Estimated by a model fitted to DFT

When C$_{O}$–C$_{Zr}$ in monoclinic zirconia (space group P2$_{1}$/c, monoclinic) is calculated with surrogate hybrid DFT (HSE06) (remark: shallow levels aren't counted), the (2+/2-) transition level above the valence band is 3.44 eV. When Ca$_{Al}$–Na$_{i}$ in theta-alumina (space group C2/m, monoclinic) is calculated with ML-estimated hybrid DFT (HSE06) (remark: shallow levels aren't counted), the (1+/0) donor level above the valence band is 0.48 eV. When Si$_{C}$–V$_{C}$ in 4H-silicon carbide is calculated with surrogate hybrid DFT (HSE06) (remark: shallow levels aren't counted), the (2+/1+) double donor level above the valence band is 1.49 eV. We ran estimated hybrid DFT (HSE06) on As$_{O}$–Ca$_{Si}$ in α-quartz silica (remark: shallow levels aren't counted) and found that its (3+/2+) triple donor level above the valence band is 1.49 eV.